Values estimated by a neural network for real and hypothetical materials:

zirconium rhodium silicide ZrRhSi2 [Pnma], (100) face; ML-r²SCAN; E_surf 2.01 J/m^2
gallium zirconium nitride GaZr4N3 [P63/mmc], (10-10) face; ML-r²SCAN; E_surf 1.78 J/m^2
LiSi2AlO6 [C2], (201) surface; ML-r²SCAN; E_surf 1.30 J/m^2
IrMgAuSiTe4 [I-4], (001) surface; ML-r2SCAN+rVV10; E_surf 0.55 J/m^2
cesium zinc gold sulfide CsZnAuS2 [Cmme], (221) face; ML-r2SCAN+rVV10; E_surf 0.42 J/m^2
intermetallic CuBi [P63/mmc], (0001) face; ML-r²SCAN; E_surf 0.48 J/m^2
RbGdSb4Pb4O16 [R3m], (0001) face; ML-r²SCAN; E_surf 0.75 J/m^2
K4TeS5 [P42/mnm], (210) surface; ML-r²SCAN; E_surf 0.25 J/m^2
Ca4La4IrRh7 [R-3m], (10-14) surface; ML-r²SCAN; E_surf 1.06 J/m^2
rubidium mercury antimonide RbHgSb [P63/mmc], (10-11) face; ML-r2SCAN+rVV10; E_surf 0.40 J/m^2
O2MgAsN [P4/mmm], (100) surface; ML-r2SCAN+rVV10; E_surf 0.64 J/m^2
GaIn4P5 [Imm2], (100) surface; ML-r²SCAN; E_surf 0.74 J/m^2
CuTeSeBr [P21/c], (001) face; ML-r2SCAN+rVV10; E_surf 0.19 J/m^2
barium zinc orthosilicate (BaZnSiO4) [Cm], (110) face; ML-r²SCAN; E_surf 0.82 J/m^2
potassium magnesium bromide K2MgBr4 [Fd-3m], (331) face; ML-r2SCAN+rVV10; E_surf 0.26 J/m^2
TiPbPm3Ca3N2 [Cmmm], (201) face; ML-r2SCAN+rVV10; E_surf 1.14 J/m^2